# Predictions of a model fitted to DFT for possibly hypothetical materials (not simulated directly)

Calculations on Ti4GaMn2As [P-1] with ML-r2SCAN yield a cohesive energy of 4.33 eV/atom.
With ML-r2SCAN, we obtain for CuAg3 [Im-3m] a cohesive energy of 3.06 eV/atom.
Calculations on Mn2PtS6 [C2/m] with ML-r2SCAN+rVV10 yield a cohesive energy of 4.16 eV/atom.
With ML-r2SCAN+rVV10, we obtain for Cs6KHg5Te18 [P-1] a cohesive energy of 2.41 eV/atom.
With ML-r2SCAN, we obtain for VMn2Ir [P3m1] a cohesive energy of 4.95 eV/atom.
Calculations on Co6In2Si [Cmcm] with ML-r2SCAN yield a cohesive energy of 4.17 eV/atom.
Calculations on Mg3Bi2Al [P4/mmm] with ML-r2SCAN yield a cohesive energy of 2.24 eV/atom.
With ML-r2SCAN, we obtain for Cs3Al2V3O12 [C2/c] a cohesive energy of 5.63 eV/atom.
Calculations on Cs2NaAs [P6_3/mmc] with ML-r2SCAN+rVV10 yield a cohesive energy of 1.92 eV/atom.
Calculations on Cs2K3CaYbBi2As [P-4m2] with ML-r2SCAN+rVV10 yield a cohesive energy of 2.47 eV/atom.
Calculations on W2RhIr2Zn5 [Imm2] with ML-r2SCAN yield a cohesive energy of 4.47 eV/atom.
Calculations on Sr8MgIn4 [I4/mcm] with ML-r2SCAN yield a cohesive energy of 2.30 eV/atom.
With ML-r2SCAN, we obtain for K3Na3ZnCl8 [I-4] a cohesive energy of 3.17 eV/atom.
Calculations on Sn2Bi5 [R-3m] with ML-r2SCAN+rVV10 yield a cohesive energy of 2.70 eV/atom.
With ML-r2SCAN+rVV10, we obtain for TeP2O8 [C2/c] a cohesive energy of 4.65 eV/atom.
With ML-r2SCAN, we obtain for TlZr2V3O12 [I-43m] a cohesive energy of 6.23 eV/atom.
Calculations on Y4CoZn3 [P4/mmm] with ML-r2SCAN yield a cohesive energy of 3.49 eV/atom.
Calculations on Ba3La3Al4Sn2Hg3 [P4mm] with ML-r2SCAN+rVV10 yield a cohesive energy of 3.49 eV/atom.
With ML-r2SCAN, we obtain for K2PuO3 [C2/m] a cohesive energy of 4.79 eV/atom.
With ML-r2SCAN, we obtain for SrLa2B3Ru3Si6 [Amm2] a cohesive energy of 5.68 eV/atom.
With ML-r2SCAN, we obtain for La2Sm2Co2Pt5 [P1] a cohesive energy of 5.78 eV/atom.
Calculations on CaLaCrPO6 [Pc] with ML-r2SCAN+rVV10 yield a cohesive energy of 6.08 eV/atom.
With ML-r2SCAN+rVV10, we obtain for Pb4HgS2Se [P2/m] a cohesive energy of 3.11 eV/atom.
Calculations on GeTiO4 [C2/m] with ML-r2SCAN yield a cohesive energy of 5.86 eV/atom.